# Values estimated by a neural network for real and hypothetical materials (not first-principles results)

With ML-r2SCAN, we obtain for LaNi2Ga (space group Pmma, no. 51) a density of states at the Fermi level of 0.568 per eV per atom.

With ML-r2SCAN+rVV10, we obtain for Sr3PSe4 (space group I4/mmm, no. 139) a CIELAB lightness of 51.5.